Estimates, from a fitted model

For each compound: ML-estimated lattice constant c [nm]; ML-estimated formation enthalpy [eV/atom]; ML-estimated melting temperature [K]; ML-estimated shear modulus [GPa]; ML-estimated thermal conductivity [W/(cm K)]
SmTlAg2Ru2O8 (P-3m1, trigonal) = 1.08 -1.41 1300 41.6 0.0144
Cu0.1Ba0.9WO4 (I4_1/a, tetragonal) = 1.14 -2.68 1600 27.8 0.0244
TiAsGe0.8Si0.2 (P-62m, hexagonal) = 0.80 -0.67 1500 85 0.139
KAg(GeN)2 (P-31c) = 1.14 -0.08 1000 33.0 0.0321
Pd0.89Mo0.11B2 (P6_3/mmc, hexagonal) = 0.90 -0.19 1700 106 0.336
Cd0.9894Bi0.0222Se0.1977N0.7907 (P6_3mc, hexagonal) = 0.93 0.15 1200 36.1 0.0397
Ta3ZnS6 (P6322) = 1.46 -1.15 1600 47.0 0.0336
CaSiHO (P3m1, trigonal) = 0.70 -1.56 1100 32.5 0.058
Hf2CN (P6_3/mmc, hexagonal) = 1.12 -1.60 3800 194 0.55
Hf5Sn3P (P6_3/mcm, hexagonal) = 0.60 -0.79 2200 71 0.082
BaFeSeF (P4/nmm, tetragonal) = 1.21 -2.24 1500 27.3 0.0227
ScSi3Ir (I4mm, tetragonal) = 1.15 -0.74 1700 66 0.186
Sr2Zn2Ti2OF2 (I4/mmm, tetragonal) = 1.80 -2.15 1500 43.8 0.0167
Zr1.7Nb0.3Al0.5Sn0.5C (P6_3/mmc, hexagonal) = 1.79 -0.83 2300 95 0.209
FeMnP0.4Si0.6 (P-62m, hexagonal) = 0.50 -0.44 1500 89 0.075
Gd0.15Y0.85AlMg (P-62m) = 0.57 -0.37 1300 41.1 0.0286
ErRu6As6 (P6/mmm, hexagonal) = 0.58 -0.50 1700 85 0.063
K3Ho0.1Yb0.9Si2O7 (P6_3/mcm, hexagonal) = 1.04 -3.01 1700 37.4 0.0282
Ca2Zn2AgP3 (P6_3/mmc, hexagonal) = 1.53 -0.83 1500 43.6 0.0250
CuLa2ZnO5 (I4/mcm, tetragonal) = 1.04 -2.68 1900 57 0.0293
Er26In9Ir8 (P4/mbm) = 0.70 -0.72 1500 35.7 0.0498
Tm4.6In1.4Ni2 (I4/mcm, tetragonal) = 0.82 -0.51 1300 32.5 0.103
BaMnRhO6 (P312) = 0.58 -1.67 1300 31.9 0.0307
TmCaO3 (P6_3cm, hexagonal) = 1.28 -3.48 2200 60 0.0434
CsCuTeF (P4/nmm, tetragonal) = 1.19 -1.44 840 10.3 0.0362
EuAgSb2 (P4/nmm, tetragonal) = 1.11 -0.68 1200 25.7 0.092
Si5O(AsO4)6 (R-3) = 1.16 -2.08 1300 55 0.113
V4Cu0.85Zn0.15C2.69 (P6_3/mmc, hexagonal) = 1.32 -0.41 2100 115 0.208
Cd0.2Mg0.8GeO3 (R-3c, rhombohedral) = 1.44 -2.34 1600 87 0.0475
LaRh2Ge2 (I4/mmm, tetragonal) = 1.07 -0.92 1900 64 0.182
In2O2.9Se0.1 (R-3c, rhombohedral) = 1.46 -1.88 1900 64 0.076
Tm3BWS9 (P63) = 0.62 -1.45 1400 27.4 0.0125